Formula & Method & Interfacial dipole shift [eV] \\
\hline
hexagonal actinium bromide (11$\bar{2}$0) on cubic germanium telluride (100) & ML-r²SCAN+rVV10 & 0.10 \\